Surrogate-model predictions for known or invented materials (not calculations)

Calculations on CaAl2Sn2O8 (P2_1) with ML-DFT (r2SCAN) yield a max. e31,f (clamped film) of 0.6 C m⁻².

Calculations on MgCdH2BrClO2 (P6_3mc) with ML-r²SCAN+rVV10 and r²SCAN yield a max. e31,f (clamped film) of 0.36 C m⁻².

With ML-r²SCAN+rVV10 and r²SCAN, we obtain for BaAg2SiTe2S2 (C2) a max. e31,f (clamped film) of 0.5 C m⁻².

With ML-DFT (r2SCAN), we obtain for Cs3BaVSiO11 (Cm) a max. e31,f (clamped film) of 0.4 C m⁻².

Calculations on AgGaGeSe4 (I-4) with ML-DFT (r2SCAN) yield a max. e31,f (clamped film) of 0.17 C m⁻².

Calculations on In2SbP (I-42d) with ML-r²SCAN+rVV10 and r²SCAN yield a max. e31,f (clamped film) of 0.06 C m⁻².

Calculations on AgAuCr2S4 (P-6m2) with ML-r²SCAN and PBEsol+U yield a max. e31,f (clamped film) of 0.04 C m⁻².

Calculations on Ag2CdGeSeS3 (Cm) with ML-DFT (r2SCAN) yield a max. e31,f (clamped film) of 0.4 C m⁻².

Calculations on Ba2WO3Cl4 (Cc) with ML-DFT (r2SCAN) yield a max. e31,f (clamped film) of 0.31 C m⁻².

Calculations on ZnTiSiO5 (Cc) with ML-DFT (r2SCAN) yield a max. e31,f (clamped film) of 1.4 C m⁻².

With ML-r²SCAN and HSE06, we obtain for Sr4SiO7 (P2_1) a max. e31,f (clamped film) of 0.5 C m⁻².

With ML-DFT (r2SCAN), we obtain for YSb5O14 (P2_1) a max. e31,f (clamped film) of 0.30 C m⁻².

Calculations on FeAlV2O6 (P1) with ML-r²SCAN+U and HSE06 yield a max. e31,f (clamped film) of 1.3 C m⁻².

With ML-DFT (r2SCAN), we obtain for Na5Dy4Ge4O16F (I-4) a max. e31,f (clamped film) of 0.31 C m⁻².

With ML-DFT (r2SCAN), we obtain for GaNbO4 (I-4) a max. e31,f (clamped film) of 0.29 C m⁻².

Calculations on Tl2Pd7Se3S9 (P2_1) with ML-r²SCAN+rVV10 and r²SCAN yield a max. e31,f (clamped film) of 0.18 C m⁻².

With ML-r²SCAN+U and HSE06, we obtain for TeSc2VO6 (P1) a max. e31,f (clamped film) of 1.3 C m⁻².

Calculations on MgAl14As7P9 (P-4m2) with ML-r²SCAN+rVV10 and r²SCAN yield a max. e31,f (clamped film) of 0.04 C m⁻².

Calculations on CdZnS2 (P3m1) with ML-DFT (r2SCAN) yield a max. e31,f (clamped film) of 0.4 C m⁻².

Calculations on AgCd2AlTe4 (I-42m) with ML-DFT (r2SCAN) yield a max. e31,f (clamped film) of 0.13 C m⁻².

With ML-r²SCAN+rVV10 and r²SCAN, we obtain for NaYGeS4 (I23) a max. e31,f (clamped film) of 0.35 C m⁻².

With ML-r²SCAN+rVV10 and r²SCAN, we obtain for PtOS (P3m1) a max. e31,f (clamped film) of 0.6 C m⁻².

Calculations on HgCdS2 (P-4m2) with ML-DFT (r2SCAN) yield a max. e31,f (clamped film) of 0.7 C m⁻².

Calculations on ScSr2O5 (Cc) with ML-r²SCAN+U and HSE06 yield a max. e31,f (clamped film) of 0.30 C m⁻².

Calculations on Mg28Al3RhSe21S13 (C2) with ML-DFT (r2SCAN) yield a max. e31,f (clamped film) of 0.31 C m⁻².

With ML-DFT (r2SCAN), we obtain for CaZnSn2As4 (I-42m) a max. e31,f (clamped film) of 0.35 C m⁻².

Calculations on MgCrRu2Cl6F6 (P-42c) with ML-r²SCAN+U and HSE06 yield a max. e31,f (clamped film) of 0.07 C m⁻².

Calculations on BaSr3Y3Ga3O13 (Pm) with ML-DFT (r2SCAN) yield a max. e31,f (clamped film) of 0.30 C m⁻².

With ML-DFT (r2SCAN), we obtain for BaYGa3O7 (Cmm2) a max. e31,f (clamped film) of 0.8 C m⁻².

With ML-DFT (r2SCAN), we obtain for Bi3(TeO6)(InO3) (P6_3) a max. e31,f (clamped film) of 0.7 C m⁻².

With ML-DFT (r2SCAN), we obtain for Na4CdPb2S6 (P1) a max. e31,f (clamped film) of 0.4 C m⁻².